ML estimates for materials that may not exist:

We ran ML-r²SCAN+U and HSE06 on Dy4MnV2GeO13 (Pbcn) and found that its high-frequency relative permittivity is 4.46.
We ran ML-r²SCAN+rVV10 on the 1L-BiOI/TaN (110) interface and found that its unrelaxed interfacial cleavage energy is 1.20 J/m².
When the strontium yttrium bismuth oxide Sr2YBiO6 (C2/m) is calculated with ML-r²SCAN, the εs is 18.9.
When the CaTiO3 (010) [Pnma]/GaS (0001) [P6_3/mmc] heterointerface is calculated with ML-r²SCAN+rVV10 with HSE06 band edges, the ΔEv (film relative to the substrate) is -0.84 eV.
We ran ML-r²SCAN on the (11-3) surface of Ni5Rh4Cu (C2/m) and found that its E_surf is 2.06 J/m².
When a-S51Te25Ga24 is calculated with an ML model of a learned potential, the density ρ is 3.98 g/cc.
When O at the As position in francium zinc mercury arsenide Fr12Zn2HgAs6 (Fddd) (at the allowed chemical potentials that minimize its formation energy) is calculated with ML-r²SCAN+rVV10 with HSE06 band edges (remark: further charges may be stable), the defect formation energy at mid-gap is 1.19 eV.
We ran ML-r²SCAN on Re3Ru/amorphous ZrO2 (remark: a learned potential made the glass; this method failed a lab check) and found that its effective gate work function φm,eff is 4.32 eV.
We ran ML-r²SCAN on the lanthanum zinc palladium oxide La2ZnPdO6 (P2_1/c) and found that its high-frequency dielectric constant ε∞ (r2SCAN) is 6.55.
We ran ML-r²SCAN on crystalline NbZrN2 on amorphous ZrO2 with 2 O/nm² between them (remark: a learned potential made the glass; this method failed a lab check) and found that its effective gate work function φm,eff is 3.95 eV.
When the lithium cadmium plutonium telluride LiCdPuTe3 (Cmcm) is calculated with ML-r²SCAN+rVV10, the E_f is -1.04 eV per atom.
When a-TiO2-B2O3-GeO2 (molar ratio 87.4:5.3:7.4) is calculated with ML-r²SCAN+rVV10 (remark: a learned potential made the glass), the modulus of elasticity in tension is 111 GPa.
When V3Zr/amorphous SiO2 is calculated with ML-r²SCAN (remark: a learned potential made the glass; this method failed a lab check), the effective gate work function φm,eff is 3.67 eV.
We ran ML-HSE06+SOC on MgS0.125Se0.625Te0.25/In0.75Ga0.25As on InP(001) (remark: this method failed a lab check) and found that its ΔEc (second layer relative to the first layer) is -1.21 eV.
When VFeNiIr intermetallic (Pmmm) is calculated with ML-r²SCAN, the intraband plasma frequency is 4.43 eV.
When Zr4GaN3 (Pm-3m) is calculated with ML-PBEsol, the resistivity ρ at 300 K is 30.8 μΩ·cm.
We ran ML-DD-RSH-CAM on the Cu vacancy in CuAl3Sb2Se2 (P2) (remark: further charges may be stable) and found that its transition level ε(0/-) measured from the VBM is 0.10 eV.
When the (001) surface of NaMn5Ge3 (Cmcm) is calculated with an ML model of the study of adsorption in HSE06 (starting from r²SCAN's structures), the Ead of H using HSE06 is -0.70 eV.
When the neutral N vacancy in magnesium tin nitride Mg4Sn2N (I4_1/amd) (μ_N at the N-rich limit) is calculated with ML-r²SCAN, the defect formation enthalpy ΔHf is 2.72 eV.
We ran ML-r²SCAN on PrInF6 (P1) and found that its bulk modulus B0 is 53 GPa.
We ran ML-r²SCAN+rVV10 on Ba2La2Sb2N (I4/mmm) and found that its intraband plasma frequency is 2.24 eV.
We ran ML-r²SCAN on the neutral C vacancy in titanium vanadium gallium carbide Ti2V4Ga3C3 (C2/c) (μ_C at the C-rich limit) and found that its defect formation enthalpy ΔHf is 2.41 eV.
We ran ML-r²SCAN on LaZn4Sn2S6F7 (R3m) and found that its εs is 11.2.
When Ca5Au (Cm) is calculated with ML-r²SCAN, the predicted E_gap is 0.00 eV.